Rough figures, taken from calculations and perturbed at random.

Entry for the S-doped W Σ3(111) grain boundary (tight substitutional site, 2-fold cell): approximate r²SCAN (VASP, on a learned potential's structure, cutoff ev: 450, mesh ang: 32, semicore: True) segregation energy per defect = about -2.42 eV.
Our approximate r²SCAN (Ansatz, on a learned potential's structure, mesh ang: 32) estimate of the segregation energy per defect for a (20-23) grain boundary in Ru with interstitial C at site 3 is -0.5 eV.
For the segregation energy per defect of the Mo Σ9(114) GB with interstitial O at site 2, approximate r²SCAN (VASP, on a learned potential's structure, cutoff ev: 450, mesh ang: 32, semicore: True) yields -1.69 eV.
Method: approximate r²SCAN; property: segregation energy per defect; structure: the Co Σ11(113) grain boundary with B at interstitial site 1 and B substituted at the loose site; value: -0.82 eV.
Using approximate r²SCAN (Ansatz, relaxing), we find that the segregation energy per defect for a Σ17(410) boundary in Cu with C inserted in cavity 2 and the large- and small-volume Cu atoms replaced by C and S, respectively is about -1.40 eV.
Estimated segregation energy per defect for a (11-23) grain boundary in Ru with interstitial O at site 2 (approximate r²SCAN (VASP, on a learned potential's structure, cutoff ev: 450, mesh ang: 32, semicore: True)): -1.8 eV.
The segregation energy per defect obtained with approximate r²SCAN for a (11-21) grain boundary in Ru with interstitial S at sites 1 and 2 and substitutional S at the loose site is -2.08 eV.
We consider a Σ13(510) GB in Cu with C_i (site 1) + O_Cu (roomy site) + vacancy (tight site), for which the approximate r²SCAN (VASP, on a learned potential's structure, cutoff ev: 450, mesh ang: 32) segregation energy per defect is about -0.67 eV.
The segregation energy per defect that approximate r²SCAN assigns to the B-segregated Σ13(320) tungsten grain boundary (interstitial position 1) is about -3.77 eV.
For the segregation energy per defect of the S-decorated Mo Σ5(310) grain boundary (one S atom in each of interstitial voids 1 and 3), approximate r²SCAN (Ansatz, on a learned potential's structure, coarse mesh) yields -2.4 eV.
With the approximate r²SCAN (Ansatz, on a learned potential's structure, mesh ang: 32) functional, the segregation energy per defect for a Σ3(111) grain boundary in Mo with O in hole 1 and S in hole 3 and its roomy atom taken out works out to about -2.49 eV.
The approximate HSE06 (Ansatz, on a learned potential's structure, coarse mesh) segregation energy per defect for a Σ7(123) grain boundary in Cu with S in hole 3 and C for its tight atom, in a 2-fold cell is -0.75 eV.
Here the segregation energy per defect for Cu Σ11(113) GB + C_i (site 1, 2× supercell) is given by approximate r²SCAN as about -0.7 eV.
Checked the approximate HSE06 (Ansatz, on a learned potential's structure, coarse mesh) segregation energy per defect for a Σ27(552) grain boundary in Mo with S at interstitial site 1 and got -3.6 eV.
The approximate r²SCAN (Ansatz, relaxing) functional places the segregation energy per defect for the Cu Σ11(113) grain boundary with Si substituted at the tight site at about 0.3 eV.
Using approximate r²SCAN, we find that the segregation energy per defect for a Σ3(112) grain boundary in W with S for its roomy atom, in a 4-fold cell is -0.5 eV.
In the approximate r²SCAN description of a Σ3(111) grain boundary in Ir with C in hole 1, the segregation energy per defect is -0.3 eV.
The approximate r²SCAN (Ansatz, on a learned potential's structure, mesh ang: 32) functional places the segregation energy per defect for the Σ7(123) grain boundary of Rh with one O atom added in cavity no. 2 at -0.57 eV.
